Output of a DFT surrogate for real and hypothetical materials.

ML-HSE06 gives amorphous Al38Si34Sr22Ti6 oxide (remark: a learned potential made the glass) an estimated gap with tail states of 4.93 eV.
ML-DD-RSH-CAM gives Li on Ca's site in Ca4V2Pb2O13 in I4/mmm (remark: further charges may be stable) a transition level above valence band (0/-1) of 1.75 eV.